{"compound": "amorphous Ti26.7P8O49.7N15.7", "method": "ML-DFT-r2SCAN", "remark": "a learned potential made the glass", "static dielectric constant": 22.6}
{"compound": "YInO3/CaSnO3 on Ba0.5Sr0.5HfO3(001)", "method": "an ML model of a dielectric-dependent hybrid+SOC", "remark": "this method failed a lab check", "electron barrier from the first layer into the second [eV]": -1.09}
{"compound": "Pm-3m TbZn(110) on R-3 CaPdF6(01-12)", "method": "ML-r2SCAN+rVV10", "remark": "this method failed a lab check", "work of separation [J/m²]": 6.13}
{"compound": "Rb9LiMg9Br4Cl24", "space_group": "Cc", "method": "ML-r2SCAN+rVV10", "hole mass [m_e]": 8.0}
{"compound": "Ge2Rh4Tm", "space_group": "Pnma, orthorhombic", "system": "neutral missing thulium atom (V_Tm), Tm-rich growth conditions", "method": "ML-DFT-r2SCAN", "formation energy [eV]": 4.71}
{"compound": "F8Gd2Pb", "space_group": "C2/m, monoclinic", "method": "ML-DFT-r2SCAN", "bulk modulus [GPa]": 93}
{"compound": "V6CrPt", "space_group": "P-62m", "system": "(11-20) surface", "method": "ML-DFT-r2SCAN", "work function [eV]": 3.99}
{"compound": "crystalline Hf3VN4 on amorphous ZrO2 with 7 O/nm² between them", "method": "ML-DFT-r2SCAN", "remark": "a learned potential made the glass; this method failed a lab check", "effective work function [eV]": 4.23}